Estimates, from a fitted model

At ambient conditions the ML-estimated longitudinal sound speed of CoGd$_{6}$Te$_{2}$ is 3.4 km/s.